{"formula": "Tl2SeBr6", "sg": "Fm-3m", "xc": "ML-r2SCAN+rVV10 and r2SCAN", "electron effective mass including polaronic renormalisation [m0]": 0.55}
{"formula": "BaCdAg2S2F2", "sg": "P4mm", "xc": "ML-r2SCAN", "electron effective mass including polaronic renormalisation [m0]": 0.46}